Output of a DFT surrogate for materials that may not exist (not simulated directly):

compound	symmetry	functional	mean plasma frequency [eV]
tetragonal Cr3In6Cu9Mo2	I4_1/amd, No. 141	ML-r²SCAN, from the Fermi surface	2.68